crystal & space group & method & phonon cutoff frequency [cm⁻¹] \\
\hline
MnRb$_{6}$S$_{4}$ & No. 186 & ML-r²SCAN+rVV10 & 269 \\